Estimated by a model fitted to DFT

A complex of Te in place of one O atom and Zn replacing a Si atom in low quartz (SiO2) was studied in ML-estimated HSE06 (remark: shallow levels aren't counted), where its transition level above valence band (+3/+2) equals 0.56 eV.

Within ML-predicted HSE06, a single W atom replacing B adjacent to Fe at a site normally held by B in BN (F-43m) (remark: shallow levels aren't counted) is found to have a ε(+3/+2) referenced to the valence band edge of 1.16 eV.

Within ML-HSE06, Zn on Be's site next to interstitial Cr in wurtzite BeO (P63mc) (remark: shallow levels aren't counted) is found to have a position of the +3/+2 level above the VBM of 1.68 eV.

The Ag_Hf-H_i pair in monoclinic HfO2 was studied in ML-estimated HSE06 (remark: shallow levels aren't counted), where its ε(-1/-2) − E_V equals 1.76 eV.

Se substituting for N directly beside Al substituting for N in wurtzite AlN was studied in ML-HSE06 (remark: shallow levels aren't counted), where its thermodynamic charge transition level (+2/+1) from the valence band equals 2.62 eV.

The Nb_Sc-Sn_Sc pair in bixbyite Sc2O3 was studied in estimated HSE06 (remark: shallow levels aren't counted), where its transition level above valence band (0/-1) equals 4.56 eV.

The B_Zr-Sr_Zr complex in monoclinic ZrO2 was studied in surrogate HSE06 (remark: shallow levels aren't counted), where its -1/-3 thermodynamic level (from VBM) equals 1.98 eV.

A defect pair of vanadium in an interstitial position and a Sr-on-La substitution in A-type lanthanum oxide was studied in ML-predicted HSE06 (remark: shallow levels aren't counted), where its ε(−2/−1) − Ev equals 4.83 eV.

Substitutional Pd on the Si sublattice paired with interstitial N in 4H-SiC was studied in ML-estimated HSE06 (remark: shallow levels aren't counted), where its +1/0 level, VBM-referenced equals 0.79 eV.

A single Mn interstitial immediately neighbouring Ba on the Si sublattice in diamond cubic Si (Fd-3m) was studied in ML-HSE06 (remark: shallow levels aren't counted), where its transition level above valence band (0/-1) equals 1.09 eV.

A nearest-neighbor pair of interstitial Cl and substitutional Ge on the C sublattice in cubic diamond (C) was studied in ML-predicted HSE06 (remark: shallow levels aren't counted), where its energy of the 0/-1 transition above the valence band top equals 4.17 eV.

A nearest-neighbor pair of arsenic on the aluminum site and silver on the lanthanum site in rhombohedral LaAlO3 was studied in ML-HSE06 (remark: shallow levels aren't counted), where its ε(-2/-4) − E_V equals 5.03 eV.

Li substituting for Ga and interstitial O on neighbouring sites in wurtzite GaN was studied in ML-predicted HSE06 (remark: shallow levels aren't counted), where its transition level above valence band (0/-1) equals 1.15 eV.

The Ca_Si-Si_N complex in beta-Si3N4 (P63/m) was studied in surrogate HSE06 (remark: shallow levels aren't counted), where its 0/-1 thermodynamic level (from VBM) equals 2.97 eV.

Sb at a site normally held by Al and Si occupying one Al site on neighbouring sites in α-Al2O3 was studied in ML-estimated HSE06 (remark: shallow levels aren't counted), where its +3/+1 ionization level above the VBM equals 4.09 eV.